Predictions of a model fitted to DFT for real and hypothetical materials.

Crystal  Space group  Theory  Remark  Result
YPt₇Ge₂  I4/mmm, No. 139  ML-r2SCAN  -  bulk elastic modulus 193 GPa
1L-HfSe₂ in contact with Ru(101̄1)  -  ML-r²SCAN+rVV10 with HSE06 band edges  this method failed a lab check  electron barrier height 0.3 eV
Ag₃Pd₃Cl₅F₁₀  P3m1, No. 156  ML-HSE06  -  estimated band gap 1.4 eV
Mo₅(SO₃)₂(SO₄)(OH)₄·2H₂O  P2₁/m, No. 11  ML-r²SCAN+U  -  E_f -1.5 eV atom⁻¹
P21/c LaTaO4(100) on R-3m RbSmS2(0001)  -  ML-r²SCAN+rVV10 with HSE06 band edges  4f levels left out  VBO (LaTaO₄ relative to RbSmS₂) -2.9 eV
V₃Sb deposited on Ge(100)  -  ML-r2SCAN  -  interfacial energy σ 1.0 J/m2
interface between Cu(111) and Sr-terminated SrHfO₃(101)  -  ML-r²SCAN+rVV10 with HSE06 band edges  -  electron barrier height 2.6 eV
cubic CaF₂(110)/hexagonal MoTe₂(0001) heterointerface  -  ML-r²SCAN+rVV10 with HSE06 band edges  -  VBO (CaF₂ relative to MoTe₂) -3.9 eV